Estimated by a model fitted to DFT

According to surrogate HSE06, the first-neighbour pair formed by a single Y atom replacing Zr and Na at a site normally held by Hf in HfZrO4 (Pc) (an ordered alloy) has a binding energy (Fermi level at the host's own trapped hole's level) of 0.68 eV.

At the ML-predicted HSE06 level, the Si_Al-Cu_i complex in α-Al2O3 (remark: shallow levels aren't counted) shows a +4/+3 level, VBM-referenced of 0.43 eV.

At the ML-predicted HSE06 level, Cl substituting for C and the Si interstitial on neighbouring sites in 3C-SiC shows a defect-pair binding energy for Cl_C(+1) + Si_i(+2) → Cl_C–Si_i(+3) of -0.58 eV.

According to ML-predicted HSE06, As at a Ga site paired with a Ge_Ga substitution in zinc-blende GaAs (F-43m) has a binding energy (positive if they attract) (between neutral defects) of 0.08 eV.